Estimated by a model fitted to DFT

{"formula": "Cmcm HfGe2(010) on P63/mmc Nb4AlC3(0001)", "xc": "ML-r2SCAN+rVV10", "separation work [J m⁻²]": 4.29}
{"formula": "tetragonal Ca4Sb2O(001) covered by tetragonal Sn(101)", "xc": "ML-r2SCAN+rVV10", "remark": "this method failed a lab check: work of separation", "separation work [J m⁻²]": 0.82}
{"formula": "hexagonal Pt2B(0001) covered by α2-Ti3Al(0001)", "xc": "ML-r2SCAN+rVV10", "separation work [J m⁻²]": 5.42}
{"formula": "cubic CaTe(100) covered by tetragonal Sn(110)", "xc": "ML-r2SCAN+rVV10", "remark": "this method failed a lab check: work of separation", "separation work [J m⁻²]": 0.43}
{"formula": "α-ThSiO4(110) covered by fcc Rh(100)", "xc": "ML-r2SCAN+rVV10", "remark": "this method failed a lab check: work of separation", "separation work [J m⁻²]": 1.4}
{"formula": "Fm-3m Pd(111) on C2/m GaTe(20-1)", "xc": "ML-r2SCAN+rVV10", "remark": "this method failed a lab check: work of separation", "separation work [J m⁻²]": 1.12}
{"formula": "cubic Rb2O(111) covered by α-Pt2Si(101)", "xc": "ML-r2SCAN+rVV10", "remark": "this method failed a lab check: work of separation", "separation work [J m⁻²]": 0.74}
{"formula": "trigonal HfTe2(0001) covered by hexagonal Ho(0001)", "xc": "ML-r2SCAN+rVV10", "separation work [J m⁻²]": 1.58}
{"formula": "F-43m GaAs(100) on F-43m TiCoSb(110)", "xc": "ML-r2SCAN+rVV10", "separation work [J m⁻²]": 1.83}
{"formula": "tetragonal Sr4As2O(001) covered by tetragonal SrMoO4(001)", "xc": "ML-r2SCAN+rVV10", "separation work [J m⁻²]": 0.58}
{"formula": "cubic HoTl(100) covered by cubic LaSb(100)", "xc": "ML-r2SCAN+rVV10", "separation work [J m⁻²]": 1.58}
{"formula": "rhombohedral NaInSe2(11-20) covered by α-Pt2Si(101)", "xc": "ML-r2SCAN+rVV10", "remark": "this method failed a lab check: work of separation", "separation work [J m⁻²]": 1.25}
{"formula": "Fm-3m Au(111) on P-3m1 Ta2C(01-11)", "xc": "ML-r2SCAN+rVV10", "separation work [J m⁻²]": 3.04}
{"formula": "monoclinic Hf2Te(001) covered by tetragonal Ti2N(110)", "xc": "ML-r2SCAN+rVV10", "separation work [J m⁻²]": 2.29}
{"formula": "rhombohedral KTbS2(0001) covered by rock-salt LiH(100)", "xc": "ML-r2SCAN+rVV10", "separation work [J m⁻²]": 0.15}
{"formula": "Sr(111) on Pb-ended PbTiO3(100) (tetragonal perovskite structure)", "xc": "ML-r2SCAN+rVV10", "remark": "this method failed a lab check: a work of adhesion's change between two substrates", "ideal work of separation (W_sep) [J m⁻²]": 1.02}
{"formula": "antifluorite K2S(111) covered by bcc Cs(110)", "xc": "ML-r2SCAN+rVV10", "remark": "this method failed a lab check: work of separation", "separation work [J m⁻²]": 0.17}
{"formula": "δ-ZnCl2(100) covered by hexagonal Ru(10-10)", "xc": "ML-r2SCAN+rVV10", "remark": "this method failed a lab check: work of separation", "separation work [J m⁻²]": 1.3}
{"formula": "monoclinic ZrSe3(001) covered by cuprite Cu2O(110)", "xc": "ML-r2SCAN+rVV10", "separation work [J m⁻²]": 0.8}
{"formula": "monoclinic Sc2Si2O7(010) covered by tetragonal Rb2HgO2(001)", "xc": "ML-r2SCAN+rVV10", "separation work [J m⁻²]": 1.01}
{"formula": "rhombohedral HgIn(01-12) covered by bcc Nb(100)", "xc": "ML-r2SCAN+rVV10", "separation work [J m⁻²]": 2.62}
{"formula": "cubic Si(100) covered by β-In2S3(001)", "xc": "ML-r2SCAN+rVV10", "separation work [J m⁻²]": 1.2}
{"formula": "trigonal AlPO4(10-10) covered by orthorhombic RbO(011)", "xc": "ML-r2SCAN+rVV10", "separation work [J m⁻²]": 0.63}
{"formula": "tetragonal CdSiAs2(110) covered by rhombohedral Ti5Al2C3(0001)", "xc": "ML-r2SCAN+rVV10", "remark": "this method failed a lab check: work of separation", "separation work [J m⁻²]": 3.01}
{"formula": "tetragonal ScPO4(100) covered by cubic NbO(110)", "xc": "ML-r2SCAN+rVV10", "remark": "this method failed a lab check: work of separation", "separation work [J m⁻²]": 1.4}
{"formula": "AlB2-type ThNi2(0001) covered by tetragonal Zr2Si(211)", "xc": "ML-r2SCAN+rVV10", "separation work [J m⁻²]": 4.24}
{"formula": "Fm-3m Pd(100) on Pm-3m VTc(110)", "xc": "ML-r2SCAN+rVV10", "separation work [J m⁻²]": 4.92}
{"formula": "Imm2 SrSi6N8(010) on P-3m1 SrMg2Sb2(0001)", "xc": "ML-r2SCAN+rVV10", "separation work [J m⁻²]": 1.13}
{"formula": "Pmmn Cu3Al(100) on P63/m PrBr3(10-10)", "xc": "ML-r2SCAN+rVV10", "remark": "this method failed a lab check: work of separation", "separation work [J m⁻²]": 0.32}
{"formula": "orthorhombic MgSiN2(100) covered by CrB-type NiB(111)", "xc": "ML-r2SCAN+rVV10", "remark": "this method failed a lab check: work of separation", "separation work [J m⁻²]": 2.42}
{"formula": "cubic BeS(100) covered by orthorhombic ZrGe2(010)", "xc": "ML-r2SCAN+rVV10", "remark": "this method failed a lab check: work of separation", "separation work [J m⁻²]": 1.35}
{"formula": "cubic InSb(110) covered by tetragonal TaAs(103)", "xc": "ML-r2SCAN+rVV10", "remark": "this method failed a lab check: work of separation", "separation work [J m⁻²]": 0.76}